Estimates for ideal, clean interfaces

Cu3Au(111)/fluorite-structured CoSi2(110) by ML-r²SCAN+rVV10 (remark: this method has passed no lab check, and failed one on pairs that react) -> work of separation (WoS) 2.94 J m⁻²
Au(100)/KI(100) stack by ML-r²SCAN+rVV10 (remark: this method failed a lab check: work of separation) -> work of interfacial separation 0.49 J m⁻²